compound & functional & remark & CBO (barrier for electrons) [eV] \\
\hline
a-Ta0.6Zr0.4O2.3/1L MoSe2 interface & ML-r2SCAN with hybrid band edges & a learned potential made the glass; this method failed a lab check & 0.91 \\
a-Y0.8Zr0.2O0.97N0.42/InGaAs2 interface & ML-r2SCAN with hybrid band edges & a learned potential made the glass; this method failed a lab check & 2.04 \\
a-Ga0.6Ti0.4O1.7/1L MoS2 interface & ML-r2SCAN with hybrid band edges & a learned potential made the glass; this method failed a lab check & 1.02 \\
a-PrN/SiGe interface & ML-r2SCAN with hybrid band edges & a learned potential made the glass; this method failed a lab check; 4f levels left out & 0.38 \\
amorphous Nb0.7Mg0.3O2.05 on Ge & ML-r2SCAN with hybrid band edges & a learned potential made the glass; this method failed a lab check & 1.48 \\
amorphous Ga0.9Hf0.1O1.13N0.28 on Ga2AsP & ML-r2SCAN with hybrid band edges & a learned potential made the glass; this method failed a lab check & -0.30 \\
amorphous Al0.6Sr0.4O1.3 on 4H-SiC & ML-r2SCAN with hybrid band edges & a learned potential made the glass; this method failed a lab check & 0.70 \\
amorphous Sr0.5Lu0.5O1.07N0.12 on GaN & ML-r2SCAN with hybrid band edges & a learned potential made the glass; this method failed a lab check & 1.11 \\